A fitted model's guesses:

With ML-HSE06, we obtain for a N vacancy in monoclinic C12H12I2N2Zn (C2/c) (remark: further charges may be stable) an ε(+/0) − E_v of 0.56 eV.

Calculations on a Sn dopant on an In site in orthorhombic Sr3In2P4 (Pnnm) with ML-DD-RSH-CAM (remark: further charges may be stable) yield an ε(+/0) − E_v of 1.39 eV.